| Formula | Space group | Case | Theory | Surface energy γ [J m-2] |
|---|---|---|---|---|
| K6ZnBi5 | Pmmn | (110) surface | ML-r2SCAN+rVV10 | 0.32 |